A fitted model's guesses for known or invented materials (not simulated directly).

1. VMg₁₄EuO₁₆ [#47]: ML-r2SCAN+U (remark: without LO-TO splitting) highest-frequency Γ mode without LO–TO splitting 688 cm-1
2. monoclinic TaS₃(10-1)/cubic La₂Hf₂O₇(110): ML-r2SCAN+rVV10 (remark: this method failed a lab check) work per unit area to separate the interface into two free surfaces 0.41 J/m²
3. DyPdGe2 [P21/m], neutral Dy vacancy, Dy-rich: ML-r2SCAN E_f 3.82 eV
4. stack with P oxide between amorphous SiO₂ and amorphous HfO₂ at a coverage of 10.9×10¹⁴ cations/cm²: ML-r2SCAN (remark: a learned potential made the glass; this method failed a lab check; the HfO2 is largely crystalline) Vth shift -0.478 V